Surrogate-model predictions

formula, space group, system, functional, result
β-Ga2O3, -, La occupying one Ga site adjacent to In occupying one Ga site, estimated HSE06, binding energy with pair and constituents neutral -0.01 eV
alpha-quartz SiO2, -, Sn at a Si site beside P in place of one O atom, ML-estimated HSE06, neutral-state association energy 1.01 eV
monoclinic HfO2, P21/c, Ca on Hf's site next to interstitial Mn, ML-estimated HSE06, binding energy with pair and constituents neutral 5.23 eV
h-BN, -, "extra, interstitial Cl atom beside B substituting for N", ML-estimated HSE06, energy gain upon B_N(-1) + Cl_i(0) → B_N–Cl_i(-1) 3.4 eV
3C-SiC, F-43m, In-on-C substitution directly beside O on the C sublattice, ML-predicted HSE06, fixed-charge binding energy for In_C(0) + O_C(+2) → In_C–O_C(+2) 0.85 eV
HfZrO4, Pc, "As_Hf substitutional defect as a nearest neighbour of one Mn atom in place of a host Zr atom, an ordered alloy", ML-predicted HSE06, fixed-charge binding energy (q = -3) 0.02 eV
α-Al2O3, -, Zr_Al-F_i complex, ML-predicted HSE06, binding energy (attraction positive) for Zr_Al(-1) + F_i(-1) → Zr_Al–F_i(-2) 0.41 eV
diamond, -, first-neighbour pair formed by an interstitial Li atom and Au at a site normally held by C, estimated HSE06, complex binding energy for total charge +1 2.06 eV
monoclinic ZrO2, -, nearest-neighbour configuration of Nb substituting for Zr and Zn on the Zr sublattice, ML-predicted HSE06, binding energy (positive if they attract) (between neutral defects) 3.05 eV
C-type Y2O3, -, complex of C on the O site and C on the Y site, ML-estimated HSE06, binding energy for C_O(0) + C_Y(+1) → C_O–C_Y(+1) 3.68 eV
bixbyite In2O3, -, V_O vacancy paired with a chlorine interstitial, ML-estimated HSE06, binding energy (positive if they attract) (v_O(+1) + Cl_i(+1) → v_O–Cl_i(+2)) 0.09 eV
rhombohedral LaAlO3, R-3c, Ag_La-Fe_i pair, ML-predicted HSE06, binding energy of the +1 complex 2.14 eV
ZB GaAs, -, substitutional niobium on the gallium sublattice next to substitutional nickel on the gallium sublattice, ML-predicted HSE06, fixed-charge binding energy (q = 0) 0.29 eV
wurtzite AlN, P63mc, O on the N sublattice immediately neighbouring a single Y atom replacing Al, ML-HSE06, E_B (neutral) 0.92 eV
bixbyite Sc2O3, -, complex of P replacing a Sc atom and a missing Sc atom, surrogate HSE06, binding energy associated with P_Sc(-2) + v_Sc(-3) → P_Sc–v_Sc(-5) -0.73 eV
zinc-blende GaP, -, substitutional La on the Ga site in the first coordination shell of F occupying one P site, surrogate HSE06, binding energy (positive if they attract) (Fermi level at the conduction band's bottom) 1.47 eV
quartz-type GeO2, -, zinc replacing a germanium atom paired with a vacancy on the germanium site, ML-estimated HSE06, fixed-charge binding energy for Zn_Ge(0) + v_Ge(0) → Zn_Ge–v_Ge(0) 2.31 eV
zinc-blende InP, -, Ga on the P site next to Y replacing an In atom, ML-HSE06, binding energy (positive if they attract) (Ga_P(+1) + Y_In(0) → Ga_P–Y_In(+1)) 0.22 eV
β-Si3N4, -, first-neighbour pair formed by a single Sc atom replacing Si and Sn at a site normally held by Si, estimated HSE06, "energy lowering upon pairing, Sc_Si(0) + Sn_Si(0) → Sc_Si–Sn_Si(0) 0.05 eV"
germanium, -, "extra, interstitial C atom next to interstitial H", ML-estimated HSE06, binding energy (positive if they attract) (C_i(0) + H_i(-1) → C_i–H_i(-1)) 2.01 eV
romarchite (SnO), -, interstitial vanadium atom next to a potassium-on-tin substitution, ML-predicted HSE06 hybrid DFT, binding energy of the complex (positive if bound) for (K(Sn)-vanadiumᵢ)•• formed from K(Sn)′ + vanadiumᵢ••• 0.95 eV
wurtzite GaN, -, C at a site normally held by Ga and interstitial K on neighbouring sites, ML-estimated HSE06, equilibrium binding energy at the valence band's top 0.13 eV
"crystalline InGaZnO4, with Ga and Zn ordered in rows", -, F on the O site next to Sr at a Ga site, ML-HSE06, binding energy (positive if they attract) (F_O(+1) + Sr_Ga(0) → F_O–Sr_Ga(+1)) 0.58 eV
wurtzite ZnO, P63mc, Nb atom occupying a Zn site next to S at an O site, surrogate HSE06, energy gain upon Nb_Zn(+2) + S_O(0) → Nb_Zn–S_O(+2) -0.03 eV
MgO, Fm-3m, Zn at a site normally held by Mg and an interstitial F atom on neighbouring sites, ML-HSE06, binding energy (positive if they attract) (Zn_Mg(0) + F_i(-1) → Zn_Mg–F_i(-1)) 0.19 eV
rutile (TiO2), -, Ni on the Ti sublattice in the first coordination shell of Mg occupying one Ti site, surrogate HSE06, "energy lowering upon pairing, Mg_Ti(-2) + Ni_Ti(0) → Mg_Ti–Ni_Ti(-2) 0.07 eV"
rutile SnO2, -, Hf occupying one Sn site directly beside Hf at a site normally held by Sn, estimated HSE06, neutral-state association energy 0.15 eV
"SiGe, ordered as zinc blende (the real alloy is random)", -, C at a site normally held by Si as a nearest neighbour of O substituting for Si, estimated HSE06, binding energy (positive if they attract) (C_Si(0) + O_Si(-2) → C_Si–O_Si(-2)) 0.33 eV
orthorhombic Si2N2O, -, nearest-neighbour pair of a single Na interstitial and the P-on-Si substitution, surrogate HSE06, "complex binding energy, P_Si(-1) + Na_i(+1) → P_Si–Na_i(0) 1.79 eV"
zinc-blende ZnSe, -, La_Zn-Re_Zn complex, ML-predicted HSE06, pair binding energy for a Fermi level at the valence band's top -0.48 eV
"hafnon, HfSiO4", -, single Mg atom replacing Hf with W on the Hf sublattice as its nearest neighbour, ML-HSE06, binding energy (attraction positive) for Mg_Hf(-2) + W_Hf(0) → Mg_Hf–W_Hf(-2) 0.06 eV